# ML estimates for materials that may not exist

| Crystal | Symmetry | System | Theory | Remark | Result |
|---|---|---|---|---|---|
| Cs1 O8 Sm1 W2 | C2/c | vacancy on the Sm sublattice (V_Sm), in the growth that favours it most | ML-r²SCAN with HSE06 band edges | further charges may be stable | formation energy with Fermi level in mid gap 3.39 eV |
| Bi1 In1 S2 Te1 | P2₁/m | vacancy on the Bi sublattice (V_Bi), in the growth that favours it most | ML-r²SCAN+rVV10 with HSE06 band edges | further charges may be stable | formation energy with Fermi level in mid gap 1.17 eV |
| Bi1 Cs3 Te3 | Pnma | Cs antisite on the Bi site (Cs_Bi), in the growth that favours it most | ML-r²SCAN+rVV10 with HSE06 band edges | further charges may be stable | formation energy with Fermi level in mid gap 1.12 eV |
| O4 W1 Y1 | P1̄ | vacancy on the O sublattice (V_O) | an ML model of the study of a defect (r²SCAN, against HSE06's band edges) | further charges may be stable | defect's formation energy in mid-gap, under the growth that favours it 2.01 eV |